Values estimated by a neural network

According to ML-r2SCAN+rVV10 with HSE06 band edges, NbBO$_4$ (110) on CsAuCl$_3$ (100), fit 2 has a conduction offset (film less substrate) of 1.25 eV.
According to ML-DFT-r2SCAN, GaGe$_2$Ir [#63] has a width of hyperbolic range of 0.000 eV.
According to ML-DFT-r2SCAN, Cu$_4$Li$_5$ [#139] has a magnetisation of 0.014 T.
According to ML-DFT-HSE06, a W monovacancy in ordered W$_{0.5}$Mo$_{0.5}$Se$_2$ [#35] (remark: further charges may be stable) has a transition level below conduction band (0/-1) of 0.99 eV.